Values estimated by a neural network for materials that may not exist (not simulated directly):

Compound & Theory & Schottky barrier Φ$_{n}$ [eV] \\
\hline
Co (0001) on MgCO$_{3}$ (10$\bar{1}$4) & ML-r²SCAN+rVV10 with HSE06 band edges & 2.74 \\
Pd (001) on Ta$_{2}$O$_{5}$ (110) & ML-r²SCAN+rVV10 with HSE06 band edges & 2.34 \\
Co (0001) on polar orthorhombic hafnia-structured HfO$_{2}$ (110) & ML-r²SCAN+rVV10 with HSE06 band edges & 2.76 \\
Ir (111) on SrF$_{2}$ (110) & ML-r²SCAN+rVV10 with HSE06 band edges & 4.78 \\
Sc (0001) on CaSnO$_{3}$ (001) & ML-r²SCAN+rVV10 with HSE06 band edges & 0.10 \\
Fe (110) on BaF$_{2}$ (110) & ML-r²SCAN+rVV10 with HSE06 band edges & 2.97 \\
Ag (001) on YTaO$_{4}$ ($\bar{1}$11) & ML-r²SCAN+rVV10 with HSE06 band edges & 1.55 \\
Re (0001) on BaO-terminated BaTiO$_{3}$ (001) & ML-r²SCAN+rVV10 with HSE06 band edges & 1.98 \\
Fe (110) on LiF (001) & ML-r²SCAN+rVV10 with HSE06 band edges & 5.75 \\
Sr(111) on BaO-ended BaSnO3(001) (cubic perovskite structure) & ML-r²SCAN+rVV10 with HSE06 band edges & -0.74 \\
RuAl (110) on ZnO (11$\bar{2}$0) & ML-r²SCAN+rVV10 with HSE06 band edges & -0.04 \\
Al (001) on quartz-structured GeO$_{2}$ (0001) & ML-r²SCAN+rVV10 with HSE06 band edges & 0.34 \\
Na(110) on SnO2-ended BaSnO3(001) (cubic perovskite structure) & ML-r²SCAN+rVV10 with HSE06 band edges & -0.74 \\
Cu (001) on ZnTiO$_{3}$ (10$\bar{1}$4) & ML-r²SCAN+rVV10 with HSE06 band edges & 1.30 \\
Al (111) on Y$_{2}$SiO$_{5}$ (001) & ML-r²SCAN+rVV10 with HSE06 band edges & 2.38 \\
AgMg (110) on SrHfO$_{3}$ (001) & ML-r²SCAN+rVV10 with HSE06 band edges & 1.55 \\
Bi (0001) on AlF$_{3}$ (01$\bar{1}$2) & ML-r²SCAN+rVV10 with HSE06 band edges & 1.71 \\
Ir(001) on Sn-ended SrSnO3(010) (orthorhombic perovskite structure) & ML-r²SCAN+rVV10 with HSE06 band edges & 1.37 \\
Cu (111) on Li$_{3}$PO$_{4}$ (010) & ML-r²SCAN+rVV10 with HSE06 band edges & 4.43 \\
Co (0001) on KCl (110) & ML-r²SCAN+rVV10 with HSE06 band edges & 2.51 \\
Na(110) on PbF2(110) (fluorite structure) & ML-r²SCAN+rVV10 with HSE06 band edges & 1.25 \\
Sn(100) on CaF2(110) (fluorite structure) & ML-r²SCAN+rVV10 with HSE06 band edges & 4.35 \\
Sb (0001) on Sr-terminated SrHfO$_{3}$ (010) & ML-r²SCAN+rVV10 with HSE06 band edges & 3.81 \\
NiAl(110) on Y2Si2O7(110) (thortveitite structure) & ML-r²SCAN+rVV10 with HSE06 band edges & 2.29 \\